Properties predicted by machine learning for possibly hypothetical materials (not simulated directly).

## CuGaO2(01-12) [R-3m] grown on Gd2Ti2O7(110) [Fd-3m]
ML-r2SCAN+rVV10 results
remark: this method failed a lab check
work of separation: 0.97 J/m²

## P4/nmm SnO(001) on P63/mmc Cr2AlC(0001)
ML-r2SCAN+rVV10 results
remark: this method failed a lab check
work of separation: 2.16 J/m²

## BiOF(001) [P4/nmm] grown on Ru2B3(10-12) [P6_3/mmc]
ML-r2SCAN+rVV10 results
remark: this method failed a lab check
work of separation: 1.02 J/m²

## CaZrO3(010) [Pnma] grown on V2AlC(0001) [P6_3/mmc]
ML-r2SCAN+rVV10 results
remark: this method failed a lab check
work of separation: 2.60 J/m²

## RbF(100) [Fm-3m] grown on ZnTe(110) [F-43m]
ML-r2SCAN+rVV10 results
remark: this method failed a lab check
work of separation: 0.17 J/m²

## BaTe(100) [Fm-3m] grown on GaN(11-20) [P6_3mc]
ML-r2SCAN+rVV10 results
remark: this method failed a lab check
work of separation: 0.67 J/m²

## GeTe(11-20) [R3m] grown on MoO3(100) [Pnma], fit 2
ML-r2SCAN+rVV10 results
remark: this method failed a lab check
work of separation: 0.36 J/m²

## NbSi2(10-11) [P6_222] grown on Ru(0001) [P6_3/mmc]
ML-r2SCAN+rVV10 results
remark: this method failed a lab check
work of separation: 4.47 J/m²

## Fm-3m TiN(100) on Cmcm InPO4(010)
ML-r2SCAN+rVV10 results
remark: this method failed a lab check
work of separation: 1.35 J/m²

## MoS2(0001) [P6_3/mmc] grown on InSe(0001) [P-6m2]
ML-r2SCAN+rVV10 results
remark: this method failed a lab check
work of separation: 0.26 J/m²

## WN(0001) [P-6m2] grown on Cu2O(110) [Pn-3m]
ML-r2SCAN+rVV10 results
remark: this method failed a lab check
work of separation: 3.80 J/m²

## SrSn(010) [Cmcm] grown on FeAs2(101) [Pnnm]
ML-r2SCAN+rVV10 results
remark: this method failed a lab check
work of separation: 1.41 J/m²